Surrogate-model predictions for real and hypothetical materials.

orthorhombic LaY<sub>3</sub>O<sub>6</sub> [Cmc2<sub>1</sub>, No. 36] by ML-DFT (r2SCAN) => elastic tensor component C<sub>13</sub> 91 GPa
orthorhombic CuIrZrBi [Pmm2, No. 25] by ML-DFT (r2SCAN) => ε<sub>2</sub>^inter(5 eV) 11.9